Estimates, from a fitted model

For each compound: ML-estimated volume per atom [Å³]; ML-estimated formation enthalpy [eV/atom]; ML-estimated Debye temperature [K]; ML-estimated thermal conductivity [W/(m K)]
rubidium neodymium tin selenide RbNdSnSe₄: 32, -1.32, 160, 0.77
Si₆H₉IO₄: 15.5, -0.76, 250, 2.37
samarium cobalt germanide Sm₂CoGe₂: 21, -0.79, 310, 1.98
strontium zinc selenide SrZnSe₂: 26, -1.53, 250, 1.25
europium lanthanum oxide EuLa₂O₄: 16.6, -3.59, 330, 2.03
FeTe₂HO₅: 13.4, -1.19, 280, 1.53
strontium platinum fluoride SrPt₂F₁₂: 14.5, -1.92, 200, 1.46
Ba₂NCl: 27, -1.63, 200, 1.29